Estimates, from a fitted model

Columns: ML-estimated longitudinal sound speed [km s⁻¹]; ML-estimated enthalpy of formation ΔH_f [eV/atom]; ML-estimated linear coefficient of thermal expansion [10⁻⁶/K]
Sn<sub>0.9</sub>Ge<sub>0.1</sub> is 3.38, -0.03, 15.6
EuGeSb (space group F-43m) is 3.43, -0.78, 14.5
FeCu5Pb6 is 2.89, 0.10, 22.0
P<sub>2</sub>SeO<sub>6</sub> is 4.30, -1.84, 19.7
Pb<sub>0.15</sub>Te<sub>0.5</sub>Ga<sub>0.5</sub>Co<sub>0.85</sub>O<sub>3</sub> is 6.0, -1.52, 9.0
RbVSe<sub>2</sub> is 3.52, -1.10, 20.3
rhombohedral TlBTe<sub>2</sub> (space group #166) is 2.47, -0.09, 16.4
CeOs0.94Co0.06Sb is 3.93, -0.70, 9.7
Ti<sub>3</sub>GaCN is 8.1, -1.19, 8.4
Y0.96Yb0.04 is 4.02, -0.07, 9.6
TiCoP is 7.7, -1.11, 9.4
Lu<sub>3</sub>Ti<sub>2</sub> is 3.48, -0.08, 10.1
Ce<sub>3</sub>Si<sub>2</sub> is 3.96, -0.74, 12.8
MgCdGe<sub>2</sub>As<sub>4</sub> is 4.45, -0.23, 5.9
Ni<sub>4</sub>Sb<sub>9.83</sub>Ge<sub>2.17</sub> is 4.25, -0.22, 13.3
tetragonal Ba<sub>0.34</sub>K<sub>0.66</sub>Fe<sub>2</sub>As<sub>2</sub> (space group #139) is 4.10, -0.45, 20.4